# Properties predicted by machine learning for known or invented materials

| formula | space group | method | remark | result |
|---|---|---|---|---|
| potassium metaantimonate/barium stannate heterojunction, coherently strained to (001)-oriented LaScO<sub>3</sub> | - | an ML model of a dielectric-dependent hybrid+SOC | this method failed a lab check | conduction band offset ΔE<sub>c</sub> (positive if lower in KSbO<sub>3</sub>) 1.9 eV |
| C<sub>6</sub>H<sub>8</sub>AgIN<sub>2</sub> | P-1 | ML-r2SCAN+rVV10 | - | electron band mass 4 m0 |